Surrogate-model predictions

Hf0.5Zr0.5O2 in hafnia's polar orthorhombic form, with Hf and Zr in alternate (001) planes, As substituting for Hf paired with Ta in place of one Hf atom | estimated HSE06 | pair binding energy (As_Hf(-3) + Ta_Hf(-1) → As_Hf–Ta_Hf(-4)) 0.05 eV
wurtzite GaN [P63mc], Be-on-Ga substitution immediately neighbouring N at an interstitial site | estimated HSE06 | binding energy (positive if they attract) (Be_Ga(0) + N_i(+2) → Be_Ga–N_i(+2)) 2.75 eV
α-Al2O3, Ba on Al's site next to Hf on Al's site | ML-predicted HSE06 | binding energy (positive if they attract) (Ba_Al(-1) + Hf_Al(0) → Ba_Al–Hf_Al(-1)) 0.47 eV
monoclinic HfO2, Be_Hf-Sc_Hf pair | surrogate HSE06 | energy gain upon Be_Hf(+1) + Sc_Hf(0) → Be_Hf–Sc_Hf(+1) 1.01 eV